A fitted model's guesses for possibly hypothetical materials (not first-principles results):

Formula & Space group & Method & Remark & Result \\
\hline
a-SiO$_2$/largely disordered NiCa interface & - & ML-r²SCAN & a learned potential made the glass; this method failed a lab check & effective metal work function 2.95 eV \\
tetragonal Ta$_2$B (101)/hexagonal InN (11$\bar{2}$0) Schottky contact & - & ML-r2SCAN+rVV10 with HSE06 band edges & this method failed a lab check & n-SBH -0.82 eV \\
BaSc$_2$S$_4$(001) slab & #62 & ML-RPBE & - & DFT-RPBE adsorption energy E$_{ads}$ of C 4.48 eV \\
BaGe on top of Si (111) & - & ML-r²SCAN & - & interface energy E$_{int}$ 0.39 J/m2 \\
MgGeAsP & #24 & ML-r2SCAN, averaged at 300 K, over all directions & - & average hole effective mass 0.42 m_0 \\
Ta$_2$Ti$_2$W & #123 & ML-r²SCAN & - & modulus of rigidity 52 GPa \\
amorphous TiO$_2$–La$_2$O$_3$–GeO$_2$ (74.1 mol% TiO$_2$, 23.5 mol% La$_2$O$_3$, 2.5 mol% GeO$_2$) & - & ML-r²SCAN & a learned potential made the glass & static k value 25.6 \\
orthorhombic PtSi (101)/tetragonal SnO$_2$ (100) interface & - & ML-r2SCAN+rVV10 & this method failed a lab check & work of separation (WoS) 1.60 J/m2 \\